Properties predicted by machine learning for known or invented materials (not calculations).

ML-r²SCAN shifted to the HSE06 gap gives Hf₇Cu₄S₁₆ (R3m) a birefringence at 589 nm of 0.092.